Estimates for ideal, clean interfaces

| Compound | Theory | Remark | Work of separation [J/m²] |
|---|---|---|---|
| CuRhO2 (10-14) [R-3m] grown on BiPO4 (0001) [P3_121] | ML-estimated r2SCAN+rVV10 | - | 0.96 |
| FePt (100) [P4/mmm] grown on CaCd2Sb2 (01-11) [P-3m1] | ML-estimated r2SCAN+rVV10 | this method failed a lab check: work of separation | 2.34 |
| Co2FeAl (110) [Fm-3m] grown on ZnGeAs2 (110) [I-42d] | ML-estimated r2SCAN+rVV10 | this method failed a lab check: work of separation | 2.38 |
| Bi2Se3 (0001) [R-3m] grown on NaAlF4 (010) [Cmcm] | ML-estimated r2SCAN+rVV10 | - | 0.21 |